In place of calculations or measurements, all entries below give a machine-learned model's estimate of what the named method would yield. Some random noise has been added.

Entry for In on Ge's site next to interstitial C in diamond-cubic Ge (Fd-3m): surrogate HSE06 Eb for neutral pair from neutral constituents (> 0 is attractive) = 0.9 eV.
The surrogate HSE06 prediction for the incremental binding energy (separate cluster and interstitial minus the combined complex, all neutral) of a single W interstitial attached to a cluster of two B substituted next to a vacancy in diamond cubic silicon (No. 227) is 4.1 eV.
Surrogate HSE06 pair binding energy (energy cost of separating the pair) for neutral pair from neutral constituents for a Ti interstitial next to a Mn interstitial in diamond-cubic Ge (Fd-3m, no. 227): about 2.3 eV.
System: the Pt-Na pair (Pt_{i}–Na_{i}) in Si (silicon); functional: surrogate HSE06; binding energy E_b (energy released on pairing) for neutral defects: 1.13 eV.
Surrogate HSE06 puts the binding energy (neutral defects, > 0 is attractive) for the Mn_i-Ba_Ge associate in diamond-cubic Ge (Fd-3m, no. 227) at about 2.60 eV.
The surrogate HSE06 data give the capture energy (drop in energy on adding one neutral interstitial to the neutral cluster) for the complex formed when an interstitial B atom joins the vacancy-dopant cluster Zn4V in Si-I as 2.8 eV.
System: Y$_{\mathrm{Si}}$–S$_{\mathrm{i}}$ in diamond cubic Si; functional: surrogate HSE06; pair binding energy (neutral defects, > 0 is attractive): 2.0 eV.
Method: surrogate HSE06; property: complex binding energy for neutral pair from neutral constituents (positive = bound); structure: interstitial Fe next to interstitial N in zinc-blende SiGe (F-43m, an ordered alloy); value: 1.43 eV.
For the Ag_i defect trapped by a vacancy with three Be on neighbouring lattice sites in diamond-cubic Ge (Fd-3m), the interstitial trapping energy (energy before capture minus energy after, neutral charge states throughout) at the surrogate HSE06 level of theory is 3.2 eV.
For reference, the surrogate HSE06 interstitial-to-cluster binding energy for the defect in Ge made by adding an interstitial Zn atom to a vacancy whose nearest neighbours include four C (remark: all defects neutral) is 4.52 eV.
The surrogate HSE06 prediction for the pair binding energy (positive if bound) for neutral defects of the Mn–Al complex (Mn_i–Al_Si) in zincblende GeSi (modeled as an ordered alloy) is 1.2 eV.
The total complex binding energy (summed formation energies of the neutral constituents minus that of the neutral cluster) for a vacant site bordered by two N and two P in substitutional positions in germanium (Ge), according to surrogate HSE06, is about 6.58 eV.
Based on surrogate HSE06, the stepwise interstitial binding energy for a single Ru interstitial bound to a vacancy whose nearest neighbours include two Be in diamond cubic Si (Fd-3m) (remark: all defects neutral) is estimated at about 2.5 eV.
Modelling Sc on Ge's site next to Se on Si's site in zinc-blende SiGe (F-43m, an ordered alloy) with surrogate HSE06, one finds that the binding energy for neutral defects (isolated defects minus complex) is 2.7 eV.
Surrogate HSE06 predicts the complex binding energy (neutral defects, energy released on pairing) for a pair made of B on the Ge site and Ta on the Ge site (B_Ge–Ta_Ge) in zinc-blende Si0.5Ge0.5 (modeled as an ordered alloy) to be about 0.8 eV.
For a complex of one vacancy and one Al and two Ge on adjoining lattice sites in diamond cubic Si (Fd-3m) (remark: all defects neutral), the surrogate HSE06 total vacancy-dopant binding energy is about 2.71 eV.
In the surrogate HSE06 description of a Mn–vacancy defect pair (Mn_i–V_Ge) in zinc-blende SiGe (F-43m, No. 216, ordered alloy), the complex binding energy for neutral pair from neutral constituents (positive if bound) is about 3.1 eV.
